Task: estimate the ML-r²SCAN with HSE06 band edges result for an Al antisite on the Ca site in tetracalcium trialuminate (Ca4Al6O13) [I-43m] (in the growth regime where the defect forms most readily) (remark: further charges may be stable).
Answer: formation energy for EF in the middle of the band gap -0.2 eV